Ta (space group Im-3m), dilute Hf solute by ML-r2SCAN meta-GGA → solution energy relative to the elemental solute 0.50 eV
Mn (space group Im-3m), dilute limit of Rh doping by ML-r2SCAN meta-GGA → solution energy relative to the elemental solute -0.89 eV